Estimates, from a fitted model

# ML-estimated static dielectric constant; ML-estimated Debye θ [K]; ML-estimated thermal conductivity [W/m·K]; ML-estimated bulk modulus B [GPa]; ML-estimated highest phonon frequency [cm⁻¹]
lead tin titanium oxide (PbSn₀.₂₇Ti₀.₇₃O₃): 320, 304, 1.50, 85, 780
V₂Zn₂Se₂S₂O₁₅: 8.6, 366, 1.50, 46.3, 1197
Rb₃H₂Cl₅: 5.3, 178, 0.87, 14.9, 1210
scandium tantalum copper oxide (ScTaCu₂O₆): 20.9, 435, 3.22, 134, 823
samarium ytterbium sulfide (SmYbS₃): 19.2, 272, 1.33, 83, 315
Na₂TeMoO₆: 9.5, 305, 1.45, 37.4, 928
aluminum scandium nitride (Al₀.₃₉Sc₀.₆₁N): 29.3, 797, 8.9, 197, 736
ScGaSbP: 18.4, 296, 4.99, 67, 376
lanthanum titanium tantalum sulfide (LaTiTaS₆): 42.1, 274, 1.16, 57, 418
Sr₂Si₃CuGe₂O₁₃: 7.7, 451, 2.73, 87, 1101
Ba₂InVMo₀.₀₂O₅.₉₁S₀.₁₅: 24.1, 412, 2.34, 130, 810
manganese magnesium tin oxide (Mn₂MgSnO₆): 13.9, 534, 4.25, 166, 682
KYbO2: 13.1, 372, 4.29, 90, 506
Ba₂Tb₀.₆La₀.₄NbCe₀.₀₁₈O₆.₀₄: 43.9, 390, 1.67, 132, 800
SmYbO3: 21.9, 395, 3.18, 153, 608
barium yttrium niobium oxide (Ba₃YNb₃O₁₂): 43.0, 405, 1.03, 116, 853
lead titanium hafnium oxide (PbTi₀.₂Hf₀.₈O₃): 115, 316, 1.41, 111, 781
barium lanthanum tantalum telluride (Ba₂LaTaTe₆): 26.2, 155, 0.474, 39.4, 197
europium indium gallium phosphide (Eu₃In₂Ga₂P₆): 16.5, 280, 2.92, 61, 332
EuCd4B3O10: 11.2, 367, 3.08, 123, 1248
HTa0.999Nb0.001O3: 48.4, 479, 4.62, 145, 2009
calcium strontium manganese oxide (Ca₀.₇₂Sr₀.₂₈MnO₃) (Pnma, orthorhombic): 36.9, 610, 2.47, 177, 732
BaGe₃PbO₉: 9.9, 353, 2.00, 93, 885
KAsH₄CO₃ (P2₁/c, monoclinic): 5.2, 263, 1.16, 15.3, 2899
Na2Co3P4O14: 7.7, 492, 2.73, 65, 1196
Mn₆B₃As₄P₃: 16.4, 422, 7.3, 102, 734
Er2Tl2NiSe5: 24.2, 175, 0.83, 39.7, 216
La₈Si₃Pd₄O₂₂: 15.8, 386, 2.78, 134, 868
barium neodymium tantalum oxide (Ba₂NdTaO₆): 38.9, 355, 1.98, 139, 797
YIO: 10.9, 223, 3.53, 37.8, 524
SrSn(GeO₃)₃ (P6̄c2, hexagonal): 8.5, 416, 2.79, 103, 918
tantalum iron telluride (Ta₂Fe₄Te₉): 23.0, 172, 1.75, 30.5, 236